| Formula | Symmetry | Functional | Elastic constant C13 [GPa] |
|---|---|---|---|
| La3CoAs6Pd3Pt10 | #123 | ML-r2SCAN | 128 |
| ZrIr7N16 | #1 | ML-r2SCAN | 174 |
| BaZnCu5P2 | #123 | ML-r2SCAN | 66 |
| Ba3Bi2O8 | #166 | ML-r2SCAN | 41 |